Surrogate-model predictions

Formula; Theory; Remark; Result
Ni(111) on top of TaB(101); estimated r2SCAN+rVV10; this method has passed no lab check, and failed one on pairs that react; interface separation energy 4.17 J/m2
P-3m1 Tm2O2S(0001) on P63/mmc GaSe(0001); estimated r2SCAN+rVV10; -; work of separation per unit area 0.44 J/m2
hexagonal YB₂(101̄1) with an orthorhombic Pd₃S(111) overlayer; estimated r2SCAN+rVV10; -; work of separation per unit area 3.3 J/m2
Au(111) on top of Ti-terminated Ti₂AlC(0001); estimated r2SCAN+rVV10; this method has passed no lab check, and failed one on pairs that react; interface separation energy 4.29 J/m2